Learned estimates of DFT results for materials that may not exist

Crystal, Theory, Remark, Valence band offset (Si₀.₃₁₂₅Ge₀.₆₅₆₂₅Sn₀.₀₃₁₂₅ relative to In₀.₈₇₅Ga₀.₁₂₅As₀.₆₈₇₅P₀.₃₁₂₅) [eV]
Si0.3125Ge0.65625Sn0.03125/In0.875Ga0.125As0.6875P0.3125 on InP(001), ML-HSE06 + spin-orbit coupling, this method failed a lab check, 0.5